Learned estimates of DFT results for known or invented materials (not calculations)

YSb(AsO₄)₂ (R3̄, rhombohedral) / ML-r²SCAN shifted to the HSE06 gap / Abbe's number: 27.6
potassium cobalt vanadium chloride (KCoVCl₆) (C2, monoclinic) / ML-r²SCAN+U+rVV10 shifted to the HSE06 gap / Abbe's number: 24.6
AgSc(SeO₄)₂ (C2/m, monoclinic) / ML-r²SCAN shifted to the HSE06 gap / Abbe's number: 39.1
potassium molybdenum tantalum oxide (KMoTaO₆) (Imma, orthorhombic) / ML-r²SCAN shifted to the HSE06 gap / Abbe's number: 13.2
lutetium copper manganese oxide (LuCuMn₂O₄) (P3̄m1, trigonal) / ML-r²SCAN+U shifted to the HSE06 gap / Abbe's number: 15.2
RbGaSi3O8 (P-1) / ML-r²SCAN shifted to the HSE06 gap / Abbe's number: 78
Ba₂Cu(PO₄)₂ (C2/m, monoclinic) / ML-r²SCAN shifted to the HSE06 gap / Abbe's number: 44.4
SrLaCrPbO₆ (Pc, monoclinic) / ML-r²SCAN+U shifted to the HSE06 gap / Abbe's number: 14.7
BiGe₃N₃H₆S₆ (P1̄, triclinic) / ML-r²SCAN shifted to the HSE06 gap+SOC / Abbe's number: 8.8
C₁₂H₁₈O₂ (P1̄, triclinic) / ML-r²SCAN+rVV10 shifted to the HSE06 gap / Abbe's number: 30.9
PtTi2O6 (P-31m) / ML-r²SCAN shifted to the HSE06 gap / Abbe's number: 9.7
C₁₉H₁₃BrN₂ (Cmcm, orthorhombic) / ML-r²SCAN+rVV10 shifted to the HSE06 gap / Abbe's number: 11.3